These calculated values have been blurred a little, so none is exact

approximate hybrid DFT (HSE06) gives the aluminum-copper pair (Al_Hf–Cuᵢ) in monoclinic hafnium(IV) oxide (P2₁/c) a binding energy ((Al_Hf-Cuᵢ)³⁺ formed from Al_Hf⁰ + Cuᵢ³⁺, isolated defects minus complex) of 1.17 eV.
approximate hybrid DFT (HSE06) gives the iron-phosphorus pair (Fe_Ga–P_N) in wurtzite gallium mononitride (P6₃mc) a binding energy ((Fe_Ga-P_N)⁺ formed from Fe_Ga⁰ + P_N⁺, isolated defects minus complex) of 0.48 eV.
approximate hybrid DFT (HSE06) predicts that the magnesium-sulfur pair (Mg_B–S_N) in cubic boron nitride (BN) (F-43m) has a binding energy ((Mg_B-S_N)⁺ formed from Mg_B⁰ + S_N⁺, isolated defects minus complex) of -0.1 eV.
approximate hybrid DFT (HSE06) predicts that the silicon-hydrogen pair (Si_La–Hᵢ) in A-lanthanum sesquioxide has a binding energy ((Si_La-Hᵢ)²⁺ formed from Si_La⁺ + Hᵢ⁺, isolated defects minus complex) of 0.55 eV.
approximate hybrid DFT (HSE06) gives the arsenic-antimony pair (As_Si–Sb_Si) in diamond cubic elemental silicon a binding energy (E_F at the VBM, isolated defects minus complex) of -0.55 eV.
approximate hybrid DFT (HSE06) gives the lithium-scandium pair (Li_Mg–Sc_Mg) in rock-salt magnesium monoxide a binding energy (neutral defects, isolated defects minus complex) of 6.65 eV.
approximate hybrid DFT (HSE06) gives S on N's site next to Zn on Al's site in wurtzite AlN (P63mc) a binding energy (neutral defects, isolated defects minus complex) of 4.79 eV.
approximate hybrid DFT (HSE06) predicts that La on Sr's site next to a vacancy of Sr in tetragonal SrTiO3 (I4/mcm) (remark: sensitive to the host's soft mode; the perfect host can distort, which the reference lacks) has a binding energy (E_F at the CBM, isolated defects minus complex) of -0.17 eV.
approximate hybrid DFT (HSE06) predicts that the niobium-yttrium pair (Nb_Ti–Y_Ti) in anatase titanium(IV) oxide (I4₁/amd) has a binding energy (neutral defects, isolated defects minus complex) of 2.69 eV.
approximate hybrid DFT (HSE06) predicts that the hafnium-vacancy pair (Hf_Al–Va_O) in rhombohedral perovskite lanthanum aluminium oxide has a binding energy ((Hf_Al-Va_O)³⁺ formed from Hf_Al⁺ + Va_O²⁺, isolated defects minus complex) of -0.9 eV.
approximate hybrid DFT (HSE06) gives O on N's site next to interstitial H in Si2N2O (Cmc21) (remark: O_N–H_i(+2) is lower with its parts further apart) a binding energy (E_F at the VBM, isolated defects minus complex) of -0.94 eV.
approximate hybrid DFT (HSE06) gives the chlorine-magnesium pair (Cl_O–Mg_Ga) in beta-gallium sesquioxide a binding energy (E_F at midgap, isolated defects minus complex) of 0.81 eV.
approximate hybrid DFT (HSE06) gives the magnesium-copper pair (Mg_Al–Cuᵢ) in α-aluminum(III) oxide (remark: Mg_Al–Cu_i can rearrange into a lower defect) a binding energy ((Mg_Al-Cuᵢ)⁺ formed from Mg_Al⁻ + Cuᵢ²⁺, isolated defects minus complex) of 1.14 eV.
approximate hybrid DFT (HSE06) predicts that the germanium-hafnium pair (Ge_Si–Hf_Si) in low quartz (silicon(IV) oxide) has a binding energy ((Ge_Si-Hf_Si)⁻ formed from Ge_Si⁻ + Hf_Si⁰, isolated defects minus complex) of 0.06 eV.
approximate hybrid DFT (HSE06) gives the aluminum-lanthanum pair (Al_Si–La_Zr) in zircon (ZrSiO₄) a binding energy ((Al_Si-La_Zr)²⁻ formed from Al_Si⁻ + La_Zr⁻, isolated defects minus complex) of -0.65 eV.
approximate hybrid DFT (HSE06) gives the aluminum-lanthanum pair (Al_Zr–La_Zr) in monoclinic zirconium(IV) oxide (P2₁/c) a binding energy ((Al_Zr-La_Zr)²⁻ formed from Al_Zr⁻ + La_Zr⁻, isolated defects minus complex) of 0.78 eV.
approximate hybrid DFT (HSE06) gives the aluminum-indium pair (Al_Zn–In_Zn) in wurtzite zinc monoxide (P6₃mc) a binding energy (E_F at the VBM, isolated defects minus complex) of -0.13 eV.
approximate hybrid DFT (HSE06) predicts that the oxygen-hydrogen pair (O_S–Hᵢ) in 2H-moly disulfide (P6₃/mmc) has a binding energy ((O_S-Hᵢ)⁺ formed from O_S⁰ + Hᵢ⁺, isolated defects minus complex) of 1.15 eV.
approximate hybrid DFT (HSE06) gives the silicon-silicon pair (Si_Ga–Si_In) in CuAu-I ordered In₀.₅Ga₀.₅As (long-range-ordered alloy) (remark: Si_Ga–Si_In(+2) can rearrange into a lower defect) a binding energy ((Si_Ga-Si_In)²⁺ formed from Si_Ga⁺ + Si_In⁺, isolated defects minus complex) of -0.42 eV.
approximate hybrid DFT (HSE06) gives As on Ge's site next to As on Ge's site in rutile GeO2 (P42/mnm) a binding energy ((As_Ge-As_Ge)²⁺ formed from As_Ge⁺ + As_Ge⁺, isolated defects minus complex) of -0.71 eV.
approximate hybrid DFT (HSE06) gives the carbon-vacancy pair (C_S–Va_W) in tungstenite (tungsten(IV) sulfide) (P6₃/mmc) a binding energy ((C_S-Va_W)⁰ formed from C_S⁰ + Va_W⁰, isolated defects minus complex) of 1.54 eV.
approximate hybrid DFT (HSE06) predicts that the phosphorus-tin pair (P_C–Sn_C) in diamond (carbon) has a binding energy ((P_C-Sn_C)⁺ formed from P_C⁺ + Sn_C⁰, isolated defects minus complex) of -2.6 eV.
approximate hybrid DFT (HSE06) predicts that the aluminum-gallium pair (Al_Zr–Ga_Hf) in monoclinic ordered Hf₀.₅Zr₀.₅O₂ (Pc) (long-range-ordered alloy) has a binding energy ((Al_Zr-Ga_Hf)²⁻ formed from Al_Zr⁻ + Ga_Hf⁻, isolated defects minus complex) of -0.06 eV.
approximate hybrid DFT (HSE06) gives Mg on Ga's site next to Te on P's site in zinc-blende GaP (F-43m) a binding energy (neutral defects, isolated defects minus complex) of 2.5 eV.